Estimates for ideal, clean interfaces

{"compound": "Immm Ti3B4(001) on F-43m CdTe(110)", "method": "estimated r2SCAN+rVV10", "remark": "this method failed a lab check: work of separation", "work of separation [J/m²]": 1.53}
{"compound": "BaMoO3(100)/Fe(100) stack", "method": "estimated r2SCAN+rVV10", "work of separation [J/m²]": 4}
{"compound": "Pnma Ru2Si(010) on Pnma Cr3C2(001)", "method": "estimated r2SCAN+rVV10", "work of separation [J/m²]": 5}
{"compound": "NiSi(001)/NiSi2(111) stack", "method": "estimated r2SCAN+rVV10", "work of separation [J/m²]": 2.59}
{"compound": "V6C5(0001)/TmTl(111) stack", "method": "estimated r2SCAN+rVV10", "work of separation [J/m²]": 3.29}
{"compound": "P3121 Se(10-10) on Pnma BaBr2(101)", "method": "estimated r2SCAN+rVV10", "work of separation [J/m²]": 0.23}
{"compound": "CoF2(100)/CaI2(0001) stack", "method": "estimated r2SCAN+rVV10", "work of separation [J/m²]": 0.18}
{"compound": "Zr(0001) in contact with CaZrO3(001)", "method": "estimated r2SCAN+rVV10", "remark": "this method failed a lab check: a work of adhesion's change between two substrates", "work of separation [J/m²]": 2.19}
{"compound": "Ru4Si3(010)/Sr2Sn(001) stack", "method": "estimated r2SCAN+rVV10", "remark": "this method failed a lab check: work of separation", "work of separation [J/m²]": 1.88}
{"compound": "In(101)/TiGa3(001) stack", "method": "estimated r2SCAN+rVV10", "work of separation [J/m²]": 1.92}
{"compound": "Fm-3m Pd(111) on I-42d CuGaS2(101)", "method": "estimated r2SCAN+rVV10", "remark": "this method failed a lab check: work of separation", "work of separation [J/m²]": 1.83}
{"compound": "TbHg(111)/Nb2C(100) stack", "method": "estimated r2SCAN+rVV10", "work of separation [J/m²]": 3.41}
{"compound": "Zn(0001) in contact with Ta2C(0001)", "method": "estimated r2SCAN+rVV10", "remark": "this method has passed no lab check, and failed one on pairs that react", "work of separation [J/m²]": 3.4}
{"compound": "V(100)/BP(100) stack", "method": "estimated r2SCAN+rVV10", "remark": "this method failed a lab check: work of separation", "work of separation [J/m²]": 4.74}
{"compound": "I4/mcm W5Si3(110) on I4/mcm Mo5Ge3(110)", "method": "estimated r2SCAN+rVV10", "work of separation [J/m²]": 5.14}
{"compound": "Y3Ge4(001)/Ba2Nb5O9(001) stack", "method": "estimated r2SCAN+rVV10", "work of separation [J/m²]": 1.46}